Estimated by a model fitted to DFT

{"compound": "tetragonal MoB(001) covered by rhombohedral Ni3C(10-14)", "method": "surrogate r2SCAN+rVV10", "interfacial work of separation [J/m²]": 4.6}
{"compound": "Mo(110) on Bi2O3(−101) (bismite structure)", "method": "surrogate r2SCAN+rVV10", "remark": "this method failed a lab check: a work of adhesion's change between two substrates", "interfacial work of separation [J/m²]": 2.1}
{"compound": "cotunnite-type BaH2(001) covered by trigonal TiS2(0001)", "method": "surrogate r2SCAN+rVV10", "interfacial work of separation [J/m²]": 0.6}
{"compound": "TiAl3-type NbGa3(001) covered by tetragonal BaNb7O9(001)", "method": "surrogate r2SCAN+rVV10", "interfacial work of separation [J/m²]": 1.3}
{"compound": "C2/c CaGa4O7(20-1) on P21/c Ba2Bi2O5(10-1)", "method": "surrogate r2SCAN+rVV10", "interfacial work of separation [J/m²]": 1.2}
{"compound": "hexagonal Zn(10-10) covered by orthorhombic CaAg(010)", "method": "surrogate r2SCAN+rVV10", "interfacial work of separation [J/m²]": 1.6}
{"compound": "CrSi2-type TaGe2(0001) covered by TiSi2(010) [Cmcm]", "method": "surrogate r2SCAN+rVV10", "interfacial work of separation [J/m²]": 3.5}
{"compound": "Fd-3m LaPt2(111) on R-3m RbHoSe2(10-14)", "method": "surrogate r2SCAN+rVV10", "remark": "this method failed a lab check: work of separation", "interfacial work of separation [J/m²]": 1.2}
{"compound": "trigonal SrZn2As2(10-11) covered by orthorhombic AlInN2(010) [wurtzite (10-10)]", "method": "surrogate r2SCAN+rVV10", "interfacial work of separation [J/m²]": 1.3}
{"compound": "cubic KHgF3(110) covered by tetragonal MnIr(110)", "method": "surrogate r2SCAN+rVV10", "remark": "this method failed a lab check: work of separation", "interfacial work of separation [J/m²]": 2.8}
{"compound": "Cu3Au(111) bonded to Ta-ended Ta2AlC(0001) (211 MAX structure)", "method": "surrogate r2SCAN+rVV10", "remark": "this method has passed no lab check, and failed one on pairs that react", "interfacial work of separation [J/m²]": 4.1}
{"compound": "rhombohedral MgAl2Se4(0001) covered by cubic Ag2O(100)", "method": "surrogate r2SCAN+rVV10", "interfacial work of separation [J/m²]": 0.6}
{"compound": "tetragonal Tb2O2Te(101) covered by orthorhombic Cs2S3(110)", "method": "surrogate r2SCAN+rVV10", "interfacial work of separation [J/m²]": 0.5}
{"compound": "trigonal BaMg2Sb2(0001) covered by tetragonal Cu2CdGeSe4(001)", "method": "surrogate r2SCAN+rVV10", "interfacial work of separation [J/m²]": 0.7}
{"compound": "hexagonal ZrNi3(10-10) covered by tetragonal MnIr(110)", "method": "surrogate r2SCAN+rVV10", "interfacial work of separation [J/m²]": 4.7}
{"compound": "P21/c Co2Al9(101) on I-42d MgGeAs2(100)", "method": "surrogate r2SCAN+rVV10", "remark": "this method failed a lab check: work of separation", "interfacial work of separation [J/m²]": 2.1}
{"compound": "α-Ti3AlC2(0001) covered by trigonal IrGe4(10-10)", "method": "surrogate r2SCAN+rVV10", "interfacial work of separation [J/m²]": 4}
{"compound": "CuZn(110) bonded to Si2N2O(010) (sinoite structure)", "method": "surrogate r2SCAN+rVV10", "remark": "this method failed its lab check", "interfacial work of separation [J/m²]": 1.8}
{"compound": "trigonal SrMg2N2(10-11) covered by trigonal MgI2(0001)", "method": "surrogate r2SCAN+rVV10", "interfacial work of separation [J/m²]": 0.2}
{"compound": "triclinic Ca2V2O7(001) covered by face-centered cubic Al(100)", "method": "surrogate r2SCAN+rVV10", "remark": "this method failed a lab check: work of separation", "interfacial work of separation [J/m²]": 0.9}
{"compound": "cubic ZrN(100) covered by face-centered cubic Pt(110)", "method": "surrogate r2SCAN+rVV10", "interfacial work of separation [J/m²]": 3.7}
{"compound": "face-centered cubic Ac(111) covered by body-centered cubic W(110)", "method": "surrogate r2SCAN+rVV10", "interfacial work of separation [J/m²]": 3}
{"compound": "P-6m2 LiPd(10-10) on Pnma CaZrO3(001)", "method": "surrogate r2SCAN+rVV10", "remark": "this method failed a lab check: work of separation", "interfacial work of separation [J/m²]": 1.4}
{"compound": "rhombohedral YOF(0001) covered by L12 NbRh3(100)", "method": "surrogate r2SCAN+rVV10", "remark": "this method failed a lab check: work of separation", "interfacial work of separation [J/m²]": 0.7}
{"compound": "Re(0001) bonded to YB2(10−11) (aluminium diboride structure)", "method": "surrogate r2SCAN+rVV10", "remark": "this method has passed no lab check, and failed one on pairs that react", "interfacial work of separation [J/m²]": 3.9}
{"compound": "hexagonal Zr5Al3C(0001) covered by tetragonal TiAl(101)", "method": "surrogate r2SCAN+rVV10", "interfacial work of separation [J/m²]": 3.2}
{"compound": "P21/m Pt6Si5(001) on P6/mmm HfB2(0001)", "method": "surrogate r2SCAN+rVV10", "interfacial work of separation [J/m²]": 4.9}
{"compound": "orthorhombic Si2N2O(110) covered by body-centered cubic K(110)", "method": "surrogate r2SCAN+rVV10", "remark": "this method failed a lab check: work of separation", "interfacial work of separation [J/m²]": 1.1}
{"compound": "rhombohedral YOF(01-12) covered by ε-GaSe(0001)", "method": "surrogate r2SCAN+rVV10", "interfacial work of separation [J/m²]": 0.4}
{"compound": "stannite-type Cu2CdGeTe4(110) covered by β-Ta2N(11-2-1)", "method": "surrogate r2SCAN+rVV10", "remark": "this method failed a lab check: work of separation", "interfacial work of separation [J/m²]": 1.9}
{"compound": "cubic LaMg(110) covered by hexagonal Hf5Al3N(10-10)", "method": "surrogate r2SCAN+rVV10", "interfacial work of separation [J/m²]": 2.4}
{"compound": "tetragonal BaAl2Te4(100) covered by tetragonal RbAgO(110)", "method": "surrogate r2SCAN+rVV10", "interfacial work of separation [J/m²]": 0.2}